Properties predicted by machine learning for real and hypothetical materials.

| Formula | Space group | System | Theory | Remark | Result |
|---|---|---|---|---|---|
| Ca8MgNb6O24 | P-3m1 | - | ML-HSE06 hybrid DFT | - | estimated energy gap 4.31 eV |
| amorphous 51.5Ga$_{2}$O$_{3}$–34.8MgO–13.6SnO$_{2}$ (mol%) | - | - | ML-r²SCAN+rVV10 | a learned potential made the glass | per-atom formation energy -2.16 eV per atom |
| Ge$_{5}$Si$_{11}$ | No. 1 | arsenic replacing germanium | ML-r²SCAN with HSE06 band edges | further charges may be stable | (+/0) CTL above the VBM 1.03 eV |
| MoOS | No. 160 | nitrogen replacing sulfur | ML-r²SCAN+rVV10 with HSE06 band edges | further charges may be stable | (0/−) CTL above the VBM 0.23 eV |
| amorphous Hf$_{0.65}$Al$_{0.28}$Sr$_{0.07}$O$_{0.786}$N$_{0.669}$ | - | - | ML-r²SCAN+rVV10 | a learned potential made the glass | Young's modulus (Y) 151 GPa |
| monolayer MoSSe (Se side down) on MoSi2(110) | - | - | ML-r²SCAN+rVV10 with HSE06 band edges | this method failed a lab check | φ$_{Bn}$ 0.65 eV |
| Be$_{2}$Sr$_{3}$O$_{5}$(100) surface | No. 14 | - | ML-r²SCAN+rVV10 | - | ionization potential 4.11 eV |
| MoZnRb$_{3}$KO$_{6}$ | No. 12 | - | ML-r²SCAN+rVV10 | - | estimated energy gap 2.81 eV |